Values estimated by a neural network for materials that may not exist (not simulated directly):

Formula, Functional, Remark, Ec − EF at the interface [eV]
La₃Sn₇/InGaP₂(110) contact, ML-r2SCAN with HSE06 band edges, this method failed a lab check, 0.9
ErZn₁₂/SiGe(100) contact, ML-r2SCAN with HSE06 band edges, this method failed a lab check; 4f levels left out, 0.5
Nb₃Pb/SiGe(100) contact, ML-r2SCAN with HSE06 band edges, this method failed a lab check, 0.6
VRh on AlN(000-1), ML-r2SCAN with HSE06 band edges, this method failed a lab check, 2.1
Y₂In/InGaAs₂(110) contact, ML-r2SCAN with HSE06 band edges, this method failed a lab check, -0.2
VZn₃/BP(001) contact, ML-r2SCAN with HSE06 band edges, this method failed a lab check, 1.1
Ti₂N/3C-SiC(110) contact, ML-r2SCAN with HSE06 band edges, this method failed a lab check, 0.5
TiB₂/Si(110) contact, ML-r2SCAN with HSE06 band edges, this method failed a lab check, 0.5